Neural-network predictions for possibly hypothetical materials (not simulated directly)

At the ML-r2SCAN meta-GGA level, Ca2Rh4Sb3Sn [P-4m2] shows a Poisson ratio of 0.378.
At the ML-r2SCAN+rVV10 level, C₁₆H₁₂Cl₄N₂O₂ [C2/c] shows a Poisson ratio of 0.310.